Within ML-HSE06 + SOC, the Hg₀.₆₈₇₅Zn₀.₃₁₂₅Se₀.₀₆₂₅Te₀.₉₃₇₅/Zn₀.₀₆₂₅Cd₀.₉₃₇₅Se₀.₁₂₅Te₀.₈₇₅ interface, pseudomorphic on CdTe(001) (remark: this method failed a lab check) is found to have an electron barrier from the first layer into the second of 0.7 eV. Within ML-HSE06 + SOC, the Hg₀.₅₆₂₅Cd₀.₄₃₇₅S₀.₆₂₅Se₀.₃₇₅/InP interface, pseudomorphic on InP(001) (remark: this method failed a lab check) is found to have an electron barrier from the first layer into the second of 0.8 eV. Within ML-HSE06 + SOC, the AlAs₀.₂₅Sb₀.₇₅/Al₀.₄₃₇₅Ga₀.₅₆₂₅As₀.₄₃₇₅P₀.₅₆₂₅ interface, pseudomorphic on InP(001) (remark: this method failed a lab check) is found to have an electron barrier from the first layer into the second of -0.4 eV. In0.3125Ga0.6875As/GaAs0.875P0.125 on GaAs0.625Sb0.375(110) was studied in ML-HSE06 + SOC (remark: this method failed a lab check), where its electron barrier from the first layer into the second equals 0.1 eV. the InAs₀.₀₆₂₅P₀.₉₃₇₅/Cd₀.₄₃₇₅Mg₀.₅₆₂₅S₀.₃₇₅Se₀.₆₂₅ interface, pseudomorphic on InP(001) was studied in ML-HSE06 + SOC (remark: this method failed a lab check), where its electron barrier from the first layer into the second equals 0.3 eV. Within ML-HSE06 + SOC, the In₀.₃₁₂₅Al₀.₁₈₇₅Ga₀.₅As/In₀.₁₈₇₅Ga₀.₈₁₂₅As₀.₂₅Sb₀.₇₅ interface, pseudomorphic on InP(001) (remark: this method failed a lab check) is found to have an electron barrier from the first layer into the second of 0.3 eV. Within ML-HSE06 + SOC, the In₀.₁₂₅Al₀.₈₇₅P₀.₂₅Sb₀.₇₅/In₀.₆₈₇₅Ga₀.₃₁₂₅As₀.₅P₀.₅ interface, pseudomorphic on GaSb(001) (remark: this method failed a lab check) is found to have an electron barrier from the first layer into the second of -0.9 eV. the In₀.₆₈₇₅Al₀.₃₁₂₅As₀.₈₁₂₅P₀.₁₈₇₅/In₀.₅Al₀.₄₃₇₅Ga₀.₀₆₂₅As interface, pseudomorphic on In₀.₅₆₂₅Al₀.₄₃₇₅As(001) was studied in ML-HSE06 + SOC (remark: this method failed a lab check), where its electron barrier from the first layer into the second equals 0.1 eV.